Estimates for ideal, clean interfaces

P63/mcm Zr5Si3(10-10) on P21/m HfTe3(001) | ML-r2SCAN+rVV10 | work of separation W_sep 2 J/m²
Ta2Si(112)/Cu3Al(021) junction | ML-r2SCAN+rVV10 | work of separation W_sep 3.8 J/m²
Pnma Ni2Si(100) on I41md NbAs(001) | ML-r2SCAN+rVV10 | work of separation W_sep 4.3 J/m²
Pm-3m Ni3Si(100) on I41md NbP(001) | ML-r2SCAN+rVV10 | work of separation W_sep 5.2 J/m²
Y(0001) bonded to Ti-terminated Ti2GaC(0001) (211 MAX type) | ML-r2SCAN+rVV10 (remark: this method has passed no lab check, and failed one on pairs that react) | work of separation W_sep 3 J/m²
HfGe2(010)/LaPt2(110) junction | ML-r2SCAN+rVV10 | work of separation W_sep 2.9 J/m²
AlInP2(100) [zincblende (110)]/HgF2(100) junction | ML-r2SCAN+rVV10 | work of separation W_sep 3.1 J/m²
LaPt2(100)/CaCN2(01-12) junction | ML-r2SCAN+rVV10 (remark: this method failed a lab check: work of separation) | work of separation W_sep 1.1 J/m²
LaPb3(100)/Co2B(101) junction | ML-r2SCAN+rVV10 | work of separation W_sep 2.6 J/m²
Pm-3m PdCu3(100) on Pnma IrGe(011) | ML-r2SCAN+rVV10 | work of separation W_sep 2.9 J/m²
InGaAs2(001) [zincblende (100)]/OsP2(101) junction | ML-r2SCAN+rVV10 | work of separation W_sep 1.7 J/m²
Ir(111) bonded to Ga-terminated Ti2GaC(0001) (211 MAX type) | ML-r2SCAN+rVV10 (remark: this method has passed no lab check, and failed one on pairs that react) | work of separation W_sep 4.4 J/m²
bcc W(100)/TiAlN2(001) [rock salt (100)] junction | ML-r2SCAN+rVV10 | work of separation W_sep 3.8 J/m²
Pmmm KAuO2(001) on R-3m RbTmO2(0001) | ML-r2SCAN+rVV10 | work of separation W_sep 0.7 J/m²
Pm-3n Mo3Ga(100) on P213 CoSi(100) | ML-r2SCAN+rVV10 | work of separation W_sep 3.8 J/m²
LuRh2(110)/LaSb5O12(10-14) junction | ML-r2SCAN+rVV10 (remark: this method failed a lab check: work of separation) | work of separation W_sep 3.6 J/m²
CoF2(110)/MnF2(110) junction | ML-r2SCAN+rVV10 | work of separation W_sep 1.5 J/m²
Pnnm RuP2(010) on Pnnm FeAs2(010) | ML-r2SCAN+rVV10 | work of separation W_sep 3.6 J/m²
Ta2Te3(20-1)/RuO2(101) junction | ML-r2SCAN+rVV10 | work of separation W_sep 0.4 J/m²
Ti(0001)/VIr3(111) junction | ML-r2SCAN+rVV10 | work of separation W_sep 5.8 J/m²
Pnma IrGe(001) on Cmc21 Zn2PN3(100) | ML-r2SCAN+rVV10 (remark: this method failed a lab check: work of separation) | work of separation W_sep 1.7 J/m²
NbIr3(110)/Hf2Te(001) junction | ML-r2SCAN+rVV10 | work of separation W_sep 3.3 J/m²
ZrRh3(100)/BiInO3(110) junction | ML-r2SCAN+rVV10 (remark: this method failed a lab check: work of separation) | work of separation W_sep 1.7 J/m²
Cu2HgGeS4(110)/ZrCoBi(110) junction | ML-r2SCAN+rVV10 | work of separation W_sep 1.9 J/m²